Approximate values: calculated results with some random noise added.

Turning to As in place of Ge or Si at the interface of Ge on Si0.25Ge0.75(001) (1.59×10¹⁴ per cm²) (remark: the alloy is an ordered stand-in), the approximate r2SCAN meta-GGA segregation energy (from the interior of Si0.25Ge0.75) amounts to about -0.06 eV.
Density functional theory with approximate HSE06 hybrid DFT puts the segregation energy (from the interior of Al0.25Ga0.75As) for B in place of Al or Ga at the interface of Al0.25Ga0.75As on GaAs(001) (1.56×10¹⁴ per cm²) at about 0.02 eV.
Note that the approximate r2SCAN meta-GGA segregation energy (from the interior of Si0.5Ge0.5) for substitutional In on Ge or Si sites at the Si0.5Ge0.5/Si(111) interface (sheet concentration of 0.65×10¹⁴ atoms/cm²) (remark: the alloy is an ordered stand-in) is 0.03 eV.
Going by approximate HSE06 hybrid DFT, the segregation energy (from the interior of Si) for substitutional Be on the Si site at the GaP/Si(001) interface (sheet concentration of 1.69×10¹⁴ atoms/cm²) should be -1.19 eV.
